Approximate values from a learned model for possibly hypothetical materials (not calculations):

P2 Sr1 [No. 14]
functional: ML-r2SCAN meta-GGA
εs: 15.7

(001)-oriented K1 Ru2 Sb2 surface [No. 139]
functional: ML-r2SCAN+rVV10
vacuum work function: 1.84 eV

interface of GaAs with In0.75Al0.25As0.4375P0.5625 on GaAs(110)
functional: ML-HSE06 with spin–orbit coupling
remark: this method failed a lab check
conduction band offset of the second layer with respect to the first layer: 0.00 eV

ordered Mg0.5Cd0.5SiP2 [No. 82], Zn substituting for Si (ZnSi)
functional: an ML model of the study of a defect (r2SCAN, against HSE06's band edges)
remark: further charges may be stable
defect formation energy (DFE) with EF at the center of the band gap, under defect-favoring growth conditions: 1.67 eV

As6 Fe1 Pd1 [No. 12]
functional: ML-r2SCAN meta-GGA
remark: without LO-TO splitting
highest phonon wavenumber at q = 0 (without LO–TO splitting): 303 cm^-1

Si0.9375Ge0.0625/Si on GaAs(001)
functional: ML-HSE06 with spin–orbit coupling
remark: this method failed a lab check
conduction band offset of the second layer with respect to the first layer: -0.03 eV

Mn1 Sr8 Zn2 [No. 38]
functional: ML-r2SCAN meta-GGA
estimated band gap: 0.00 eV

Al1 Na1 S2 [No. 122], interstitial K atom (K(i))
functional: an ML model of the study of a defect (r2SCAN, against HSE06's band edges)
remark: further charges may be stable
defect formation energy (DFE) with EF at the center of the band gap, under defect-favoring growth conditions: 1.42 eV

interface of β-Al0.25In0.25Ga1.5O3 with β-Ga0.5Al1.5O3 on β-Ga2O3(010)
functional: an ML model of a dielectric-dependent hybrid with spin–orbit coupling
remark: this method failed a lab check
conduction band offset of the second layer with respect to the first layer: 1.47 eV

Ni(111)/single-layer WSSe (S side down) junction
functional: ML-r2SCAN+rVV10 with HSE06 band edges
remark: this method failed a lab check
ΦBn: 0.69 eV

amorphous Co63P13Si24
functional: ML-r2SCAN meta-GGA
remark: a learned potential made the glass
mass density (ρ): 7.27 g/cm³

Os(0001) on an YAlO3(001) substrate
functional: ML-r2SCAN+rVV10 with HSE06 band edges
ΦBn: 3.67 eV

Ge2 K6 O7 [No. 147]
functional: ML-r2SCAN meta-GGA
CBM effective mass: 0.48 m_0

Al8 Ga1 [No. 139]
functional: ML-r2SCAN meta-GGA
plasma energy: 9.91 eV

Al1 Cr1 O6 Ta1 [No. 102]
functional: ML-r2SCAN+U
modulus of rigidity (G): 116 GPa

C2 Ge3 Ti6 [No. 139]
functional: ML-r2SCAN meta-GGA
plasma energy: 2.44 eV

ordered K0.5Na0.5Zr2O2 [No. 166]
functional: ML-r2SCAN meta-GGA
plasma energy: 1.99 eV

Cd2 Ga1 Sc1 [No. 225]
functional: ML-r2SCAN meta-GGA
estimated band gap: 0.00 eV

β-Ga2O3(001)/VPt interface
functional: ML-r2SCAN meta-GGA
interfacial energy: 0.59 J/m²

Al24 As1 Mn2 Pd7 Sb1 [No. 166]
functional: ML-r2SCAN meta-GGA
estimated band gap: 0.00 eV

(110)-oriented Cu1 Hf1 Ir1 Zr1 surface [No. 216]
functional: ML-r2SCAN meta-GGA
surface energy γ: 1.79 J/m²

(10-12)-oriented Ga1 Pt2 Sn1 surface [No. 187]
functional: ML-r2SCAN meta-GGA
ΔE_S* (r2SCAN): -0.70 eV

Al1 Pd2 Sn1 [No. 123]
functional: ML-r2SCAN meta-GGA
modulus of rigidity (G): 35.5 GPa

stannite Ag2ZnGeS4
functional: ML-r2SCAN+rVV10
average lattice thermal conductivity κL at 300 K without isotope scattering (Boltzmann transport equation, r2SCAN): 1.11 W/m·K